Estimated by a model fitted to DFT

Q: What does ML-predicted r²SCAN+rVV10 give for a cubic InTe(100)/orthorhombic TiGe₂(010) stack?
A: The work per unit area to separate the interface into two free surfaces is 0.9 J/m².

Task: estimate the ML-predicted r²SCAN+rVV10 result for a hexagonal Re(101̄0)/cubic TiW(100) [bcc (100)] stack.
Answer: work per unit area to separate the interface into two free surfaces 4.94 J/m²

Q: What does ML-predicted r²SCAN+rVV10 give for P21/c LaTaO4(100) on Fd-3m ZnAl2O4(110)?
A: The work per unit area to separate the interface into two free surfaces is 1.62 J/m².

Q: What does ML-predicted r²SCAN+rVV10 give for a monoclinic Nb₆C₅(111̄)/rhombohedral LaAlO₃(0001) stack (remark: this method failed a lab check: work of separation)?
A: The work per unit area to separate the interface into two free surfaces is 1.63 J/m².

Task: estimate the ML-predicted r²SCAN+rVV10 result for a cubic PmPo(100)/cubic LaTe(100) stack.
Answer: work per unit area to separate the interface into two free surfaces 1.33 J/m²

Task: estimate the ML-predicted r²SCAN+rVV10 result for a cubic Rh(100)/orthorhombic Zr₂Se(100) stack.
Answer: work per unit area to separate the interface into two free surfaces 3.92 J/m²

Task: estimate the ML-predicted r²SCAN+rVV10 result for an orthorhombic PtGe(011)/monoclinic AlGa₃N₄(010) [wurtzite (11-20)] stack (remark: this method failed a lab check: work of separation).
Answer: work per unit area to separate the interface into two free surfaces 1.78 J/m²

Q: What does ML-predicted r²SCAN+rVV10 give for P4/mmm FePd(001) on P63/mmc Mg(0001)?
A: The work per unit area to separate the interface into two free surfaces is 2.98 J/m².

Task: estimate the ML-predicted r²SCAN+rVV10 result for a tetragonal CoPt(101)/cubic KBr(110) stack (remark: this method failed a lab check: work of separation).
Answer: work per unit area to separate the interface into two free surfaces 0.54 J/m²

Q: What does ML-predicted r²SCAN+rVV10 give for an orthorhombic NiB(110)/tetragonal Mo₂N(100) stack?
A: The work per unit area to separate the interface into two free surfaces is 3.34 J/m².

Task: estimate the ML-predicted r²SCAN+rVV10 result for a cubic ScSe(100)/tetragonal CdSnAs₂(100) stack (remark: this method failed a lab check: work of separation).
Answer: work per unit area to separate the interface into two free surfaces 0.68 J/m²

Q: What does ML-predicted r²SCAN+rVV10 give for a cubic TiC(100)/cubic Ca₃PN(100) stack (remark: this method failed a lab check: work of separation)?
A: The work per unit area to separate the interface into two free surfaces is 1.37 J/m².